The following values are all machine-learning estimates of the named functional's results, rather than calculations or measurements. Some random noise has been added.

For a substitutional lithium impurity at the indium site paired with an indium vacancy in bixbyite indium(III) oxide (Ia-3), we find the ML-estimated HSE binding energy (positive if they attract) (between neutral defects) to be about 0.7 eV.
With ML-estimated HSE, the association energy for neutral defects (positive if bound) for Pt on La's site next to Sr on La's site in hexagonal La2O3 (P-3m1) is about 0.0 eV.
The ML-estimated HSE functional places the binding energy of the complex for neutral pair from neutral constituents (positive = bound) for the Se_Te–Sc_i complex in zinc-blende ZnTe at 0.7 eV.
Going by ML-estimated HSE, the pairing energy (neutral defects, positive = bound) for the W–P complex (WHf–PHf) in monoclinic hafnia should be 5.0 eV.
Note on a Bi substitutional on O complexed with a Cd substitutional on Hf in orthorhombic HfO2 (Pca21, orthorhombic): E_bind for neutral defects (energy cost of separating the pair) with ML-estimated HSE is 3.7 eV.
Based on ML-estimated HSE, the E_bind (positive = bound) for neutral pair from neutral constituents for Cl on O's site next to Zn on Zr's site in monoclinic ZrO2 (P21/c) is estimated at 5.5 eV.
